Estimates, from a fitted model

# ML-estimated band gap [electronvolts]; ML-estimated bulk modulus [GPa]
As0.8F5Sb0.2 (P63/mmc): 6.7 9.1
SnZr$_{0.13}$Ti$_{0.87}$Se$_{3}$: 0.68 31.5
K$_{4}$InSbCl$_{12}$: 3.4 13.7
Co$_{6}$Te$_{3}$Br$_{2}$O$_{12}$: 2.9 56
Cs$_{4}$Ag$_{9}$(SbSe$_{3}$)$_{4}$: 1.6 19.6
NaCd$_{2}$AlSe$_{4}$: 2.5 41.8
Ba4Ge3S9Br2: 2.9 30.1
Rb$_{2}$Yb$_{6}$SnAs$_{2}$Se$_{15}$: 1.1 38.9
Na$_{2}$SrTa$_{2}$O$_{7}$: 3.8 114
CaCu3Sn4S12: 1.0 69
Mo0.2V0.8OCl: 1.6 37.5
Cs$_{3}$KW$_{2}$S$_{8}$: 2.6 14.3
Cd0.1Hg0.9Cr2Se4: 0.74 77
AuSi2: 0.9 113
CaLi2SnTe4: 1.1 25.2
Sn$_{0.9}$Ir$_{0.1}$O$_{2}$: 3.3 215
TlCdBi$_{0.4}$As$_{0.6}$Se$_{3}$: 1.3 30.1
KSmSe$_{2}$: 3.0 37.8
Ta$_{0.05}$As$_{0.95}$S: 2.0 12.1
K2Mn0.05Re0.95H9: 5.3 16.8
In$_{0.16}$Fe$_{1.84}$O$_{6}$Se (P4$_{2}$/mnm, #136): 2.3 124
AgZn$_{2}$GaO$_{4}$: 2.3 121
Y$_{6}$Se$_{0.95}$Te$_{0.05}$S$_{12}$: 2.2 77
BaAg$_{2}$Se$_{4}$Pb: 1.1 36.7